# ML estimates for known or invented materials (not first-principles results)

According to ML-r2SCAN+rVV10, a (101)-oriented BiK$_2$O$_3$Rb surface (Pnma, orthorhombic) has a surface energy of 0.37 J/m2.